Values estimated by a neural network for materials that may not exist

Nb3Te4 on 4H-SiC(0001) by ML-r²SCAN with HSE06 band edges (remark: this method failed a lab check) -> barrier height Φ_Bn 0.68 eV
amorphous Al48Sb30Ta22 oxide by an ML model of a learned potential -> volumetric mass density 4.64 g/cm3
As12O20Si (I23) by ML-HSE (remark: without LO-TO splitting) -> ω_max(Γ) 932 cm^-1
Cu3Ta7O19 (P63/m) by ML-r²SCAN (remark: without LO-TO splitting) -> ω_max(Γ) 950 cm^-1
Be2HgTe3(010) slab (Fdd2), from the bulk band edges by ML-HSE -> E_vac − E_VBM 5.45 eV
β-Al0.5In0.25Ga1.25O3/β-Al1.25In0.25Ga0.5O3 heterojunction, (010) orientation, at the in-plane lattice constant of β-AlGaO3 by an ML model of a dielectric-dependent hybrid + SOC (remark: this method failed a lab check) -> band offset CBM(β-Al1.25In0.25Ga0.5O3) − CBM(β-Al0.5In0.25Ga1.25O3) 0.55 eV
Ag5Ga4In31Y3 (P4/mmm) by ML-r²SCAN -> ω_p 4.72 eV
AgAsO4Sr (Cmcm), carbon incorporated on the arsenic sublattice by ML-r²SCAN with HSE06 band edges (remark: further charges may be stable) -> (0/1−) thermodynamic transition level above the valence band edge 1.39 eV